# Properties predicted by machine learning for possibly hypothetical materials (not calculations)

formula; symmetry; case; theory; remark; result
Mg3PdGa; Pmmn; neutral Mg vacancy, Mg-rich; ML-DFT-r2SCAN; -; formation energy E_f 1.0 eV
monoclinic Ca3Y2N4 (1 0 0) surface; C2/c; from the bulk band edges; ML-DFT-r2SCAN; -; ionization energy 2.3 eV
orthorhombic TlMo2Se6 (1 5 1) surface; Cmmm; -; ML-DFT-r2SCAN; -; WF 4.9 eV
trigonal SrMg2P2; P-3m1; Sr interstitial (Sr_i); ML-DFT-HSE06; further charges may be stable; (+1/0) donor level above the valence band 2.1 eV